Estimated by a model fitted to DFT

surrogate r²SCAN+rVV10 run on HfB2(0001) (P6/mmm)/Hf(0001) (P63/mmc) finished: W_sep = 8.1 J m-2
surrogate r²SCAN+rVV10 run on YZn(111) (Pm-3m)/CsBr(100) (Pm-3m) (remark: this method failed a lab check: work of separation) finished: W_sep = 0.5 J m-2
surrogate r²SCAN+rVV10 run on V2AlC(10-10) (P63/mmc)/MoSe2(0001) (P63/mmc) (remark: this method failed a lab check: work of separation) finished: W_sep = 0.6 J m-2
surrogate r²SCAN+rVV10 run on Tm(0001) (P63/mmc)/TaRuSb(110) (F-43m) (remark: this method failed a lab check: work of separation) finished: W_sep = 3.4 J m-2
surrogate r²SCAN+rVV10 run on MnTe(0001) (P63/mmc)/LaOS(110) (Cmce) finished: W_sep = 0.6 J m-2
surrogate r²SCAN+rVV10 run on FeNi(100) (P4/mmm)/Sr2SnS4(100) (Ama2) (remark: this method failed a lab check: work of separation) finished: W_sep = 1 J m-2
surrogate r²SCAN+rVV10 run on PrPt2(100) (Fd-3m)/Rh(110) (Fm-3m) finished: W_sep = 4.3 J m-2
surrogate r²SCAN+rVV10 run on Ti2AlN(0001) (P63/mmc)/LiO(11-20) (P63/mmc) (remark: this method failed a lab check: work of separation) finished: W_sep = 7.7 J m-2
surrogate r²SCAN+rVV10 run on TiAl3(112) (I4/mmm)/SiC(110) (F-43m) (remark: this method failed a lab check: work of separation) finished: W_sep = 3 J m-2
surrogate r²SCAN+rVV10 run on Ibam Ba2ZnBi2(010) on Fm-3m Rb2TeCl6(100) finished: W_sep = 0.3 J m-2
surrogate r²SCAN+rVV10 run on Ca(100) (Fm-3m)/HfW2(100) (Fd-3m) finished: W_sep = 2.5 J m-2
surrogate r²SCAN+rVV10 run on interface between Ca(111) and AlN(11−20) (wurtzite type) (remark: this method failed its lab check) finished: W_sep = 1.9 J m-2